# A fitted model's guesses for known or invented materials

Calculations on Cd2AlCr3Se8 in R-3m with ML-r2SCAN shifted to the HSE06 gap yield an ordinary index no at 589 nm (E ⊥ c) of 3.5.
Calculations on ZnMn4S5 in I-4m2 with ML-r2SCAN shifted to the HSE06 gap yield an ordinary index no at 589 nm (E ⊥ c) of 2.4.